Neural-network predictions for known or invented materials (not calculations):

We ran ML-r2SCAN+rVV10 on Na3Sb3Zn in #12 and found that its cohesive energy of the solid is 2.3 eV/atom.